Every entry in this file is a machine-learned estimate of what the listed functional would return, not a calculated or measured result. Some random noise has been added.

Note on the Al-Te pair (Al_i–Te_Sb) in GaSb-I: pair binding energy for neutral pair from neutral constituents (energy cost of separating the pair) with estimated HSE06 is about 0.4 eV.
The E_b for neutral pair from neutral constituents (> 0 is attractive) for a platinum dopant on an indium site next to an indium vacancy defect (Pt_In–Vac_In) in zinc blende InP (#216), according to estimated HSE06, is -0.16 eV.
Estimated HSE06 | a defect pair in WSe2 monolayer with the platinum adatom next to an added gold atom on top of the layer (remark: all defects neutral) | pairwise binding energy | 2.6 eV
Modelling a F–C defect pair (F(i)–C(P)) in GaP (gallium(III) phosphide) with estimated HSE06, one finds that the pair binding energy (neutral defects, isolated defects minus complex) is 0.65 eV.
Evaluating the complex binding energy for neutral pair from neutral constituents (energy cost of separating the pair) for the barium–indium complex (Ba_Ga–In_Ga) in zinc-blende GaAs (F4̄3m) with estimated HSE06 gives 0.2 eV.
The estimated HSE06 functional places the pairing energy (neutral defects, energy released on pairing) for Bi on O's site next to interstitial Mo in monoclinic HfO2 (P21/c) at 3.3 eV.
Using estimated HSE06, we find that the complex binding energy for neutral defects (> 0 is attractive) for vanadium on Ga's site next to interstitial Zn in CuAu-I ordered InGaAs2 (P-4m2, an ordered alloy) is about 0.8 eV.
The estimated HSE06 value of the Eb (energy released on pairing) for neutral pair from neutral constituents for Te on As's site next to interstitial B in CuAu-I ordered InGaAs2 (P-4m2, an ordered alloy) is 0.2 eV.
For the association energy for neutral defects (energy released on pairing) for interstitial Ag next to interstitial Na in α-quartz SiO2 (P3221), the estimated HSE06 value is 1.2 eV.
With exchange and correlation described by estimated HSE06, the complex binding energy (energy cost of separating the pair) for neutral defects for Li on Zn's site next to interstitial F in zinc-blende ZnSe (F-43m) is about 1.0 eV.
For the E$_{b}$ for neutral defects (isolated defects minus complex) for a defect pair of a lithium interstitial and a lithium dopant on an indium site in IGZO (P2/m, ordered alloy phase), the estimated HSE06 value is 3.9 eV.
With exchange and correlation described by estimated HSE06, the binding energy of the complex (energy released on pairing) for neutral defects for the (Mn(i) + Sb(O)) complex in cubic indium sesquioxide is 1.19 eV.
The table lists the estimated HSE06 binding energy (positive if they attract) (between neutral defects) for oxygen-site chlorine complexed with titanium-site boron in anatase (O2Ti) as 4.0 eV.
Using estimated HSE06, we find that the binding energy (positive if they attract) (between neutral defects) for the Pd–W complex (Pd_Ga–W_Ga) in wurtzite gallium nitride (P6₃mc, no. 186) is 1.62 eV.
Estimated HSE06 predicts the pairing energy (isolated defects minus complex) for neutral pair from neutral constituents for the vacancy-Sn pair (Vac$_\text{O}$–Sn$_\text{Ge}$) in rutile GeO$_{2}$ (P4$_{2}$/mnm) to be -0.4 eV.
